ML estimates for known or invented materials (not first-principles results):

Calculations on orthorhombic Sr2AgF8 (Pmna, no. 53) with ML-r²SCAN yield a static k value of 8.0.
With ML-HSE, we obtain for amorphous Si74Sr26 oxide (remark: a learned potential made the glass) a predicted E_gap (incl. tail states) of 5.40 eV.
Calculations on HfO2 with a NiPd overlayer with ML-r²SCAN (remark: a learned potential made the glass; this method failed a lab check) yield an effective metal work function of 4.64 eV.
Calculations on RuAl(110) on Ti-ended PbTiO3(100) (tetragonal perovskite structure) with ML-r2SCAN+rVV10 (remark: this method failed a lab check) yield an ideal work of separation (W_sep) of 1.73 J/m^2.
With ML-r²SCAN, we obtain for S5O4 (P21/c) a predicted E_gap of 2.56 eV.
With ML-r²SCAN, we obtain for orthorhombic Mg5SiSb2 (Cmcm, no. 63) (remark: without LO-TO splitting) a highest Γ-point phonon frequency of 340 cm⁻¹.
With ML-HSE, we obtain for Ca-site Li (Li_Ca) in orthorhombic CaB4S7 (Pmn2_1, no. 31) (remark: further charges may be stable) an E(-1/0) - E_VBM of 0.38 eV.
Calculations on a missing O atom (V_O) in tetragonal zirconium germanate (I4_1/a, no. 88) (at the defect's most favorable μ limit) with ML-r2SCAN with HSE06 band edges (remark: further charges may be stable) yield a formation energy ΔEf with the Fermi level at the center of the bandgap of 1.34 eV.
Calculations on tetragonal SrCe2YZn10In (I-4m2, no. 119) with ML-r²SCAN yield a plasma energy ħω_p of 2.65 eV.
Calculations on monoclinic CsAgW2SO6 (C2/m, no. 12) (at T = 300 K) with ML-r2SCAN+rVV10 yield an isotopically pure lattice thermal conductivity of 1.08 W/(m K).
With ML-r2SCAN+rVV10, we obtain for the monoclinic Ca2Ag2USe6(102) surface (C2/m, no. 12) an ionization energy of 5.23 eV.
With ML-PBEsol + SOC, we obtain for rhombohedral HfTlSb2 (R-3, no. 148) an intrinsic resistivity at 300 K of 45.3 micro-ohm cm.
Calculations on the (Mo_Ga + Ga_Mo) defect complex in triclinic GaRhMoO6 (P-1, no. 2) (charge: 0) with ML-r²SCAN yield a total energy change on exchanging the positions of two nearby atoms of 1.61 eV.
Calculations on the monoclinic ScAlV2O8(10-1) surface (C2/m, no. 12) with ML-r²SCAN yield an ionization energy of 8.02 eV.
Calculations on tetragonal RbTlGeF4 (I4mm, no. 107) with ML-HSE yield a predicted E_gap of 3.76 eV.
Calculations on single-layer HfS2 supported on Rh(111) with ML-r2SCAN+rVV10 yield a work of separation without relaxation of 1.64 J/m^2.